# Neural-network predictions

ML-r²SCAN predicts that Ga2Sr3N4 (Pnna) has a direction-averaged coefficient of linear thermal expansion (CLTE) at 300 K of 10 ppm/K. ML-r²SCAN predicts that YLaC (C2/m) has a direction-averaged coefficient of linear thermal expansion (CLTE) at 300 K of 8 ppm/K. ML-r²SCAN predicts that Na2Ba2Te2O9 (Pmm2) has a direction-averaged coefficient of linear thermal expansion (CLTE) at 300 K of 16 ppm/K. ML-r2SCAN, quasi-harmonic to first order predicts that Au6Ni8Ga4Tl3Ca3Sr2 (Cmcm) has a r²SCAN orientation-averaged coefficient of linear thermal expansion at 300 K of 17 ppm/K. ML-r2SCAN, quasi-harmonic to first order gives NaCl-type tungsten mononitride a r²SCAN orientation-averaged coefficient of linear thermal expansion at 300 K of 6 ppm/K. ML-r2SCAN, quasi-harmonic to first order predicts that SnCrLu6C2 (Pm-3m) has a r²SCAN orientation-averaged coefficient of linear thermal expansion at 300 K of 8 ppm/K. ML-r²SCAN gives magnesium orthogermanate (I4/mmm) a direction-averaged coefficient of linear thermal expansion (CLTE) at 300 K of 11 ppm/K. ML-r2SCAN+rVV10 predicts that ScSe3 (P-31m) has a direction-averaged coefficient of linear thermal expansion (CLTE) at 300 K of 14 ppm/K. ML-r2SCAN, quasi-harmonic to first order gives TaMnC2 (Cmcm) a r²SCAN orientation-averaged coefficient of linear thermal expansion at 300 K of 6 ppm/K. ML-r2SCAN, quasi-harmonic to first order gives ZnIrF6 (P-31c) a r²SCAN orientation-averaged coefficient of linear thermal expansion at 300 K of 18 ppm/K. ML-r2SCAN, quasi-harmonic to first order gives SrSc3As3 (R3m) a r²SCAN orientation-averaged coefficient of linear thermal expansion at 300 K of 11 ppm/K. ML-r2SCAN, quasi-harmonic to first order predicts that potassium dimolybdate (Cmce) has a r²SCAN orientation-averaged coefficient of linear thermal expansion at 300 K of 21 ppm/K.